Surrogate-model predictions

We ran ML-predicted r²SCAN+rVV10 on AgMg(110) on top of yttrium oxyfluoride (0001) (rhombohedral oxyfluoride type) (remark: this method failed a lab check: a work of adhesion's change between two substrates) and found that its W_sep is 0.59 J/m2.
We ran ML-predicted r²SCAN+rVV10 on orthorhombic trinickel boride (010) on a rhombohedral Bi2GeTe4(0001) substrate (remark: this method failed a lab check: work of separation) and found that its W_sep is 1.82 J/m2.
We ran ML-predicted r²SCAN+rVV10 on ferroelectric orthorhombic hafnium oxide (100) on a cubic barium sulfide (100) substrate and found that its W_sep is 0.78 J/m2.
We ran ML-predicted r²SCAN+rVV10 on P63/mmc Nb2AlC(10-10) on Im-3m Nb(100) and found that its W_sep is 3.24 J/m2.